| compound | symmetry | functional | lead of parallel spins over the best other order [meV per magnetic atom] |
|---|---|---|---|
| TaPd₆Cu | P4/mmm, No. 123 | ML-DFT (r2SCAN) | 1 |